ML-r2SCAN meta-GGA gives Ti5CrRu4 [P4/mmm] a shear modulus of 105 GPa. ML-r2SCAN meta-GGA predicts that La3O4(NO3) [P-1] has a shear modulus of 33.5 GPa.